# Approximate values from a learned model for known or invented materials (not simulated directly)

ML-r2SCAN meta-GGA gives a stack with a mixed oxide of boron (50%) and phosphorus (50%) between amorphous SiO₂ and amorphous HfO₂ (remark: a learned potential made the glass; this method failed a lab check; the HfO2 is largely crystalline) a threshold shift of -0.36 V.

ML-r2SCAN with HSE06 band edges gives an Au₅Sn contact on aluminum nitride (0001̄) (remark: this method failed a lab check) an electron barrier of 3.4 eV.

an ML model of a learned potential predicts that glassy Si₀.₆₈Ta₀.₃₂O₁.₈₂N₀.₂₃ has a density of 3.9 g/cm³.

ML-DFT (PBEsol) gives the (100) surface of KMgScWO6 (F-43m) an ionization energy of 4.7 eV.

ML-r2SCAN meta-GGA predicts that B4 Mn3 Tc1 (Imm2, orthorhombic) has a formation energy of -0.4 eV per atom.

ML-r2SCAN meta-GGA gives the (111) surface of Hf2Rh9Sn (P4/mmm) a surface energy of 2.2 J/m².

ML-HSE06 hybrid DFT predicts that the Mn(Te) defect in Ag1 Te2 Y1 (P4̄2₁m, tetragonal) (remark: further charges may be stable) has a transition level above valence band (+1/0) of 0.5 eV.

ML-r2SCAN meta-GGA gives As2 Ba2 S6 Zn1 (P2₁, monoclinic) a formation energy of -1.2 eV per atom.